Surrogate-model predictions

Zr<sub>2</sub>Ni(101) (I4/mcm) on TaRu(111) (P4/mmm) | ML-predicted r2SCAN+rVV10 | work of separation: 4.61 J/m²
Ca(001) coating on LiYF<sub>4</sub>(101) | ML-predicted r2SCAN+rVV10 (remark: this method failed a lab check: a work of adhesion's change between two substrates) | work of separation: 0.61 J/m²